compound & space group & method & θD [K] \\
\hline
MnAuHg & P4/nmm & ML-r2SCAN & 149 \\
SbH₃ & P-3c1 & ML-r2SCAN & 180 \\
V4NiAl3 & C2/m & ML-r2SCAN & 547 \\
Sr₈Mg₂Rh & C2/m & ML-r2SCAN & 148 \\
Th₅Mg₂Sc₅Ga₂Rh₂ & P4/mmm & ML-r2SCAN & 251 \\
Sr₂Mg₂ZrSn₈Pt₂Rh & Amm2 & ML-r2SCAN & 224 \\
Sr2OIn & Fm-3m & ML-r2SCAN & 248 \\
Sr₁₂HfSb₁₆C₇ & R-3m & ML-r2SCAN & 223 \\
BaCaCu₂O₅ & P4/mmm & ML-r2SCAN & 438 \\
ordered Ta₁.₅Nb₁.₅Ir & R32 & ML-r2SCAN & 373 \\
Ag₃CrBr₆ & R-3c & ML-r2SCAN+U & 128 \\
La₂In₆Ga₅₁P₃Pd₄ & I-4m2 & ML-r2SCAN & 273 \\
Lu2PSe & I41/amd & ML-r2SCAN & 318 \\
LaPtIn & F-43m & ML-r2SCAN & 176 \\
CoPtS & Pbca & ML-r2SCAN & 339 \\
NbHf₂Cu & Pmmn & ML-r2SCAN & 252 \\
LaRuMg2 & Pnma & ML-r2SCAN & 262 \\
Sr3(BO3)F3 & P-1 & ML-r2SCAN+rVV10 & 340 \\
Ca2Hf4SnGe3 & P-4m2 & ML-r2SCAN & 269 \\
YPd₇ & Fm-3m & ML-r2SCAN & 279 \\
WCuGe & P4/nmm & ML-r2SCAN & 343 \\
Mg₇ZrScIn₆Ru₂ & Imma & ML-r2SCAN & 300 \\
RhIn₂ & Fddd & ML-r2SCAN & 239 \\
Y₂SiSe & I4₁/amd & ML-r2SCAN & 369 \\